Formula & Functional & Remark & ΔEf [eV per atom] \\
\hline
Ta-W-P-Ga metallic glass (30 at.% W, 10 at.% P and 7 at.% Ga, balance Ta) & ML-r²SCAN & a learned potential made the glass & 0.0 \\
amorphous Si38Ti24B24Fe14 oxide & ML-r²SCAN+rVV10 & a learned potential made the glass & -2.8 \\
a-Nb-Ta-O (cation ratio Nb:Ta = 85:15) & ML-r²SCAN+rVV10 & a learned potential made the glass & -2.9 \\
amorphous silicon phosphorus barium germanium oxide (P/(Si+P+Ba+Ge) = 0.26, Ba/(Si+P+Ba+Ge) = 0.23, Ge/(Si+P+Ba+Ge) = 0.07) & ML-r²SCAN+rVV10 & a learned potential made the glass & -2.8 \\
a-S-Ge-Si (15 at.% Ge and 7 at.% Si, balance S) & ML-r²SCAN+rVV10 & a learned potential made the glass & -0.2 \\
amorphous Zr59Si16Se25 & ML-r²SCAN+rVV10 & a learned potential made the glass & -1.0 \\
amorphous Sn63Ti24Sb13 oxide & ML-r²SCAN+rVV10 & a learned potential made the glass & -2.1 \\
amorphous Al60W40 oxide & ML-r²SCAN+rVV10 & a learned potential made the glass & -2.7 \\
amorphous hafnium lanthanum aluminum oxide (Hf0.81La0.12Al0.07O1.905) & ML-r²SCAN+rVV10 & a learned potential made the glass & -3.7 \\
amorphous Sb24Si24Te52 & ML-r²SCAN+rVV10 & a learned potential made the glass & 0.0 \\
amorphous tin magnesium gallium oxide (Mg/(Sn+Mg+Ga) = 0.22, Ga/(Sn+Mg+Ga) = 0.14) & ML-r²SCAN+rVV10 & a learned potential made the glass & -2.0 \\
Fe-B-Si-Bi metallic glass (22 at.% B, 7 at.% Si and 7 at.% Bi, balance Fe) & ML-r²SCAN & a learned potential made the glass & 0.1 \\